## C2H2KN5O2 (P2_1/c, No. 14)
ML-r²SCAN+rVV10 results
predicted band gap: 3.82 eV

## DyTm7Sc21Rh3O48 (P2/c, No. 13)
ML-r2SCAN results
remark: 4f levels left out
predicted band gap: 2.45 eV

## Cu16RuMo7O32 (P1, No. 1)
ML-TASK results
predicted band gap: 0.51 eV

## FeCo4Ag9MoIr9 (Amm2)
ML-r2SCAN results
predicted band gap: 0.00 eV

## Ba2Sr2As2O (I4/mmm)
ML-r2SCAN results
predicted band gap: 0.97 eV

## KHo2TlBiAs3O10 (P1, No. 1)
ML-r2SCAN results
remark: 4f levels left out
predicted band gap: 2.75 eV

## C6H12Br4F2O2Sn (P-1, No. 2)
ML-r²SCAN+rVV10 results
predicted band gap: 3.28 eV

## lithium zinc thiophosphate (I-4, No. 82)
ML-r²SCAN+rVV10 results
predicted band gap: 3.03 eV